A fitted model's guesses for known or invented materials (not first-principles results):

We ran ML-DFT-r2SCAN on a film of crystalline MoTcC2 on Al2O3 (remark: a learned potential made the glass) and found that its unrelaxed work of separation is 0.95 J/m². When Si/Si0.28125Ge0.65625Sn0.0625 on Si(001) is calculated with ML-HSE06 with spin–orbit coupling (remark: this method failed a lab check), the hole barrier from the first layer into the second is -0.91 eV.